# A fitted model's guesses for materials that may not exist (not simulated directly)

1. Si0.5625Ge0.4375/Cd0.5625Mg0.4375S on ZnSe(110): ML-HSE06 with spin–orbit coupling (remark: this method failed a lab check) ΔE_v (Si0.5625Ge0.4375 relative to Cd0.5625Mg0.4375S) 2.03 eV
2. YCu2/β-Ga2O3(001) Schottky junction: ML-r2SCAN with HSE06 band edges (remark: this method failed a lab check) barrier height Φ_Bn -0.04 eV